Output of a DFT surrogate (not simulated directly).

ML-r²SCAN gives Al15Cu2Ba2 in #166 an energy of formation of -0.13 eV per atom.

ML-r²SCAN gives Au3V6Al12Mn8Zr4 in #75 an energy of formation of -0.38 eV per atom.

ML-r2SCAN+rVV10 gives AlNbTi2 in #6 an energy of formation of -0.26 eV per atom.

ML-r²SCAN predicts that ZrSc7V8Co2Rh14 in P-1 has an energy of formation of -0.63 eV per atom.